Estimates from a network trained on simulations for materials that may not exist (not first-principles results)

- cubic B4As3P in P-43m: ML-r2SCAN+rVV10 average phonon frequency ⟨ω⟩ 464 cm-1
- K2BaTa2O7 in I4/mmm: ML-r2SCAN shifted to the HSE06 gap predicted absorption onset relative to the band gap 1.100 eV